# A fitted model's guesses for real and hypothetical materials

When MgV2O10P2 (#12) is calculated with ML-r2SCAN+U, the Curie–Weiss θ is -1 K.
When CsAgTe2 (Pbca) is calculated with ML-r2SCAN shifted to the HSE06 gap, the absorption coefficient at 589 nm from direct transitions is 23.5 per μm.
When RhZnCa2Sr3S6O3 (#2) is calculated with ML-DFT-r2SCAN, the Debye temperature is 328 K.
When PbScSe2 (R3m) is calculated with ML-DFT-r2SCAN, the E_coh is 4.26 eV/atom.
We ran ML-DFT-r2SCAN on CoZnV3Al2 (#69) and found that its Im ε_inter at ħω = 0.5 eV is 46.
When Zn3RhPtPdLa3 (#12) is calculated with ML-DFT-r2SCAN, the longitudinal wave speed c_L is 3.59 km/s.
We ran ML-DFT-r2SCAN on Co6In5Th4La3 (#2) and found that its C44 is 37.2 GPa.
When Ca8Np5Se (I-4) is calculated with ML-r2SCAN+rVV10, the unscreened Drude plasma frequency ħω_p is 1.06 eV.
When ErCaSr2PO4F6 (#9) is calculated with ML-DFT-r2SCAN, the (k_t²)_max is 2.50 %.
When SnAlGa6 (#123) is calculated with ML-DFT-r2SCAN, the mean phonon frequency is 112 cm-1.
When MgBa5SbAs3 (#44) is calculated with ML-r2SCAN+rVV10, the constant-volume specific heat (Cv, 298 K) is 0.227 J/(g K).
When Tc4Rh3Ir2 (P21/m) is calculated with ML-DFT-r2SCAN, the volume-normalised absorption cross-section of a small spherical particle in water over 400–700 nm is 6.42 μm²/μm³.